Note: every value here is a machine-learned estimate of the named method's result; none was calculated or measured. Some random noise has been added.

Using ML-estimated DFT-r2SCAN, we find that the relaxed film-substrate work of separation for Al(111) on MgB-ended MgB₂(101̄4) (aluminium diboride structure) with 7.8e14 fluorine atoms per square centimetre where the two meet (remark: not checked against measurements) is about 0.4 J m-2.
This section concerns Au(001) deposited over an amount of sulfur equivalent to 1.12 ML on MgGa₂O₄(001) (spinel structure) (remark: not checked against measurements), whose relaxed work of separation in ML-estimated DFT-r2SCAN is about 0.1 J m-2.
With ML-estimated DFT-r2SCAN, the work of separation for Ti(0001) in contact with VSi-ended V₃Si(001) (A15 structure) across an interface containing chlorine impurities at 6.4e14 cm⁻² (remark: not checked against measurements) is about 0.6 J m-2.
The ML-estimated DFT-r2SCAN functional places the work of separation after relaxation for the Ir(111)/In₂O₃(0001) (corundum structure) interface with 8.9e14 atoms/cm² of hydrogen (remark: not checked against measurements) at 0.1 J m-2.
If you need the work of separation (relaxed, with the impurity staying on whichever surface gives the lower energy) for a layer of Ru(0001) on a substrate of MoO₂(1̄01) (tugarinovite structure) with a sheet density of 3.7e14 chlorine atoms per cm² sandwiched between them (remark: this method has passed no lab check, and failed one on pairs that react), ML-estimated r2SCAN+rVV10 gives 1.03 J m-2.
For the relaxed film-substrate work of separation of RuAl(110) on Y-ended YB₂(112̄1) (aluminium diboride structure) with 1.3e15 atoms/cm² of zirconium between them (remark: this method has passed no lab check, and failed one on pairs that react), ML-estimated r2SCAN+rVV10 yields about 2.69 J m-2.
[ML-estimated DFT-r2SCAN] The relaxed separation energy per unit area for an overlayer of V(110) on TiO₂(100) (rutile structure) with carbon impurities at 4.9e14 cm⁻² at the buried interface (remark: not checked against measurements) is about 1.9 J m-2.
Q: What is the ML-estimated r2SCAN+rVV10 relaxed adhesion energy (work per area to split the interface, minimized over which surface keeps the impurity) for Pt(001) on KCl(110) (rock salt structure) with nitrogen at 3.6 atoms per nm² where the two meet (remark: this method failed a lab check: a work of adhesion's change between two substrates)? A: about 0.6 J m-2.
Method: ML-estimated r2SCAN+rVV10; property: relaxed film-substrate work of separation; structure: In(101)/TaSi₂(112̄1) (C40 structure) with 1/4 ML of nitrogen between film and substrate (remark: this method has passed no lab check, and failed one on pairs that react); value: 1.6 J m-2.
For the Be(0001)/KBr(110) (rock salt structure) interface with chromium at a coverage of 0.12 ML (remark: not checked against measurements), ML-estimated DFT-r2SCAN gives the relaxed work of separation (cost per unit area of detaching the film, with the impurity on the more favourable face) as 0.5 J m-2.
Evaluating the relaxed separation energy per unit area for Pb(001) on Pd₂Si(101̄1) (Fe2P structure) with 8.2 atoms of chlorine per square nanometre between them (remark: this method has passed no lab check, and failed one on pairs that react) with ML-estimated r2SCAN+rVV10 gives 0.8 J m-2.
The ML-estimated DFT-r2SCAN relaxed work of separation (cost per unit area of detaching the film, with the impurity on the more favourable face) for an interface holding 2.9 sulfur atoms per square nanometre between Ir(111) and ZnGa₂O₄(001) (spinel structure) (remark: not checked against measurements) is 0.0 J m-2.
The ML-estimated DFT-r2SCAN result for the work of separation of the TiAl(101)/TaN-ended Ta₂N(112̄1) (ε-Fe2N structure) interface after the addition of 8.8 atoms of carbon per square nanometre (remark: not checked against measurements) is 3.6 J m-2.
The ML-estimated r2SCAN+rVV10 number for the relaxed adhesion energy (work per area to split the interface, minimized over which surface keeps the impurity) of the Cu(111)/Ga₂O₃(100) (β-gallia structure) stack with an amount of boron equivalent to 1/2 ML between the layers (remark: this method failed a lab check: a work of adhesion's change between two substrates) is 1.0 J m-2.
